To the reader: each result here is what a machine-learned model estimates the named functional would give, not a calculation or measurement. Some random noise has been added.

Entry for interstitial Hf next to interstitial Li in zinc-blende CdTe (F-43m): surrogate HSE06 pairing energy (> 0 is attractive) for neutral defects = 0.7 eV.
Here the binding energy (positive if they attract) (between neutral defects) for a pair made of carbon in an interstitial position and a substitutional antimony impurity at the silicon site (C_{i}–Sb_{Si}) in alpha-quartz SiO2 is given by surrogate HSE06 as 3.99 eV.
Turning to a Br_N-C_N pair in AlN, the surrogate HSE06 binding energy (positive if they attract) (between neutral defects) amounts to about 4.7 eV.
Our surrogate HSE06 estimate of the binding energy (positive if they attract) (between neutral defects) for a complex of Zr-site Li and Si-site Ni in zircon (ZrSiO₄) is about 1.0 eV.
The table lists the surrogate HSE06 pair binding energy for neutral pair from neutral constituents (positive if bound) for the vanadium interstitial adjacent to the zinc interstitial in beta-trisilicon tetranitride as 1.5 eV.
Modelling the Sb-Al pair (Sb_Ti–Al_Ti) in rutile O2Ti (P42/mnm, tetragonal) with surrogate HSE06, one finds that the binding energy (positive if they attract) (between neutral defects) is about 3.4 eV.
Here the complex binding energy (positive = bound) for neutral pair from neutral constituents for a Br–Ru defect pair (Br_{N}–Ru_{Al}) in AlN is given by surrogate HSE06 as about 1.19 eV.
Q: What is the surrogate HSE06 Eb (positive = bound) for neutral defects for Cl on As's site next to interstitial Cr in CuAu-I ordered InGaAs2 (P-4m2, an ordered alloy)? A: about 0.3 eV.
For a system consisting of 1L MoTe$_{2}$ containing the Zn-on-Te substitution and a vacant Mo site as nearest neighbours (remark: all defects neutral), the surrogate HSE06 pairwise binding energy is 1.6 eV.
The value we adopt for the surrogate HSE06 pairing energy for neutral pair from neutral constituents (energy released on pairing) of a pair made of interstitial Cr and interstitial vanadium in zircon (ZrSiO₄) is 1.08 eV.
The surrogate HSE06 data give the Eb for neutral defects (isolated defects minus complex) for As on Cu's site next to interstitial C in Cu2O (Pn-3m) as about 1.3 eV.
If you need the binding energy (positive if they attract) (between neutral defects) for a defect pair of Ge-site Pd and a N interstitial in rutile GeO$_{2}$ (P4$_{2}$/mnm, No. 136), surrogate HSE06 gives 1.52 eV.
[surrogate HSE06] The pair binding energy for neutral pair from neutral constituents (energy cost of separating the pair) for the S–Fe complex (S(i)–Fe(i)) in monoclinic hafnium oxide is about 3.90 eV.
